Estimated by a model fitted to DFT

[estimated r2SCAN+rVV10] cubic BaMoO3(100) on top of orthorhombic Rb2Se3(010) (remark: this method failed a lab check: work of separation): work of separation per unit area = 0.95 J m-2
[estimated r2SCAN+rVV10] Cmcm HfGe2(021) on Pnma Ni2Si(101): work of separation per unit area = 2.91 J m-2
[estimated r2SCAN+rVV10] monoclinic Co2Al9(101) on top of monoclinic MoTe2(001): work of separation per unit area = 1.22 J m-2
[estimated r2SCAN+rVV10] cubic KZnF3(110) on top of 3R-CuCrO2(1-102): work of separation per unit area = 1.01 J m-2
[estimated r2SCAN+rVV10] P4/mmm MnAl(001) on P63/mmc NiAs(10-11): work of separation per unit area = 3.35 J m-2
[estimated r2SCAN+rVV10] Im-3m Fe(110) on Pm-3m ErMg(110): work of separation per unit area = 3.26 J m-2
[estimated r2SCAN+rVV10] face-centered cubic Pb(100) on top of cubic TiC(100): work of separation per unit area = 1.21 J m-2
[estimated r2SCAN+rVV10] orthorhombic PtGe(001) on top of cubic ScAl3(100): work of separation per unit area = 2.43 J m-2